Machine-learning estimates for possibly hypothetical materials (not first-principles results)

compound  space group  functional  ΔE<sub>f</sub> with SOC [eV per atom]
FeCu2Al4  I4/mmm  ML-r²SCAN+rVV10  -0.18
Ta<sub>4</sub>SnBi<sub>2</sub>  I4/mcm  ML-r²SCAN  0.07